Neural-network predictions for materials that may not exist (not first-principles results)

Compound  Symmetry  System  Theory  Remark  Result
Rb₁₅H₁₅C₂₀N₁₀O₈  P1̄  -  ML-r²SCAN+rVV10  -  bulk elastic modulus 20.7 GPa
AlBHfO₅  P1̄  B vacancy migration, ion charge: 3, path: the easiest  ML-r²SCAN on a learned potential's paths  -  diffusion barrier 2.67 eV
B₆In₂Li₂S₂Te₃  P2₁  Hg_{In}, optimal growth conditions for forming the defect  ML-r²SCAN+rVV10 with HSE06 band edges  further charges may be stable  ΔHf (EF = E_VBM + Eg/2) 0.38 eV
Li2Ti4O9  C2/m  -  ML-r²SCANh  -  total (electronic + ionic) dielectric constant 20.7